# Surrogate-model predictions for materials that may not exist

Sc7Ti4N12 (No. 12) | ML-r2SCAN | incompressibility 220 GPa
PrPd3In6 (No. 59) | ML-r2SCAN | incompressibility 89 GPa
Ba2Si7O16 (No. 148) | ML-r2SCAN+rVV10 | incompressibility 123 GPa
Sc3Ta11Re2N12 (No. 194) | ML-r2SCAN | incompressibility 316 GPa
ordered Pr4C2Br2.5Cl2.5 (No. 71) | ML-PBEsol | incompressibility 32 GPa
Mg3Ta2N4 (P-3m1) | ML-r2SCAN | incompressibility 171 GPa
Ca2Ru4Ge3P (No. 99) | ML-r2SCAN | incompressibility 111 GPa
Ti25In3Ga3Au4C15 (P-421m) | ML-r2SCAN | incompressibility 166 GPa
Gd2FeNi (No. 194) | ML-r2SCAN | incompressibility 60 GPa
RbBaBAs2O8 (P3m1) | ML-r2SCAN | incompressibility 52 GPa
ordered Ta1.5Nb0.5W (No. 123) | ML-r2SCAN | incompressibility 229 GPa
AlRhO3 (No. 148) | ML-r2SCAN+rVV10 | incompressibility 264 GPa
K2SiS5 (No. 140) | ML-r2SCAN | incompressibility 20 GPa
CaCoGaSc2 (I-4m2) | ML-r2SCAN | incompressibility 56 GPa
Sc6IrCu5 (No. 65) | ML-r2SCAN | incompressibility 107 GPa
Mn2NiSn3 (No. 65) | ML-r2SCAN | incompressibility 76 GPa
Tb2CuGe6 (Amm2) | ML-r2SCAN | incompressibility 87 GPa
Mo3S7 (No. 63) | ML-r2SCAN+rVV10 | incompressibility 42 GPa
Bi3As (No. 160) | ML-r2SCAN | incompressibility 31 GPa
Ti3Mn2In5Ni2Se14 (No. 121) | ML-r2SCAN+rVV10 | incompressibility 49 GPa
Sr3YZn4 (No. 123) | ML-r2SCAN | incompressibility 35 GPa
Sr2Hf3Mg (No. 8) | ML-PBEsol | incompressibility 38 GPa
In4FeCo6Ag3Sn2 (P3) | ML-PBEsol | incompressibility 122 GPa
Co2Sc4S9 (No. 147) | ML-r2SCAN | incompressibility 84 GPa
Zn5Y2O8 (F23) | ML-r2SCAN+U | incompressibility 129 GPa
CsTm3O6 (No. 11) | ML-r2SCAN+U | incompressibility 85 GPa
Cu3V4Te8 (No. 160) | ML-r2SCAN | incompressibility 60 GPa
ordered Cs2AgAs0.5P0.5 (No. 38) | ML-r2SCAN+rVV10 | incompressibility 21 GPa
Sb3PbO6 (No. 166) | ML-r2SCAN+rVV10 | incompressibility 28 GPa
Ge2Sb2Se7 (No. 63) | ML-r2SCAN+rVV10 | incompressibility 23 GPa
TlNbO4 (No. 13) | ML-r2SCAN | incompressibility 148 GPa
Ti2Nb3VCrMo9 (No. 217) | ML-r2SCAN | incompressibility 218 GPa